ML-HSE06 gives Ca7Hf(BO3)6 (R-3, rhombohedral) an electronic dielectric constant of 2.85.
ML-r2SCAN gives Li3MgYSnN4 (C2/m, monoclinic) an ion-clamped dielectric constant (r²SCAN) of 5.82.
ML-HSE06 gives wurtz-kesterite Ag2ZnSiS4 an electronic dielectric constant of 5.40.
ML-r2SCAN predicts that Mg2Zn4Cd7Te13 (Imm2, orthorhombic) has an ion-clamped dielectric constant (r²SCAN) of 7.10.
ML-HSE06 gives ZrIClF10 (P2_1/c, monoclinic) an electronic dielectric constant of 2.30.
ML-HSE06 predicts that Sr2PbMnO6 (P2_1/c, monoclinic) has an electronic dielectric constant of 5.70.
ML-r2SCAN predicts that Ca3Ti3PbO11 (P-1, triclinic) has an ion-clamped dielectric constant (r²SCAN) of 5.02.
ML-r2SCAN+U and HSE06 gives ZnNiF4 (Cmmm, orthorhombic) an electronic dielectric constant of 2.35.
ML-HSE06 gives Li2MgGeSe4 (I-42m) an electronic dielectric constant of 4.87.
ML-HSE06 gives CaHgSe2 (P3m1) an electronic dielectric constant of 6.51.
ML-r2SCAN gives Rb3Cd2SbO6 (C2/m) an ion-clamped dielectric constant (r²SCAN) of 3.67.
ML-HSE06 predicts that Sn2(CN2)Cl2 (C2/m, monoclinic) has an electronic dielectric constant of 4.73.